Estimated by a model fitted to DFT

Within surrogate r2SCAN+rVV10, rhombohedral RbLuO2(10-14) on cubic ThO2(111) is found to have a work of separation of 0.77 J/m².
Within surrogate r2SCAN+rVV10, hexagonal PdTe(10-11) on hexagonal Zn(0001) is found to have a work of separation of 1.41 J/m².
cubic LaB6(111) on layered hexagonal MgMoN2(0001) was studied in surrogate r2SCAN+rVV10 (remark: this method failed a lab check: work of separation), where its work of separation equals 1.93 J/m².
Pm-3m HfIr3(111) on Fd-3m LiZn(111) was studied in surrogate r2SCAN+rVV10, where its work of separation equals 2.91 J/m².
hexagonal NbAu2(11-20) on cubic SrTl(110) was studied in surrogate r2SCAN+rVV10, where its work of separation equals 2.41 J/m².
hexagonal HfB2(10-11) on bct In(110) was studied in surrogate r2SCAN+rVV10, where its work of separation equals 1.84 J/m².
Pm-3m LaSn3(100) on Fm-3m AgCl(100) was studied in surrogate r2SCAN+rVV10 (remark: this method failed a lab check: work of separation), where its work of separation equals 1.13 J/m².
Within surrogate r2SCAN+rVV10, tetragonal Sn(100) on Pu2C3-type Y2C3(110) is found to have a work of separation of 1.84 J/m².
α-Ti3AlC2(0001) on orthorhombic Rb2Se3(010) was studied in surrogate r2SCAN+rVV10 (remark: this method failed a lab check: work of separation), where its work of separation equals 2.02 J/m².
LaOCl(001) covered by Ca(001) was studied in surrogate r2SCAN+rVV10 (remark: this method failed a lab check: a work of adhesion's change between two substrates), where its work of separation equals 0.45 J/m².
Within surrogate r2SCAN+rVV10, face-centered cubic Al(111) on cubic Nb3Pt(100) is found to have a work of separation of 3.78 J/m².
Sb(0001) on YAlO3(001) (orthorhombic perovskite structure) was studied in surrogate r2SCAN+rVV10 (remark: this method failed a lab check: a work of adhesion's change between two substrates), where its work of separation equals 0.43 J/m².
Within surrogate r2SCAN+rVV10, cubic LaNi2(111) on cubic Mg2Si(110) (remark: this method failed a lab check: work of separation) is found to have a work of separation of 1.83 J/m².
Within surrogate r2SCAN+rVV10, cubic TiIr3(110) on tetragonal Nb3B2(110) is found to have a work of separation of 5.36 J/m².
cubic LuMg(100) on orthorhombic Sn2S3(001) was studied in surrogate r2SCAN+rVV10 (remark: this method failed a lab check: work of separation), where its work of separation equals 4.52 J/m².
Within surrogate r2SCAN+rVV10, tetragonal Sn(110) on orthorhombic SiSe2(110) (remark: this method failed a lab check: work of separation) is found to have a work of separation of 0.24 J/m².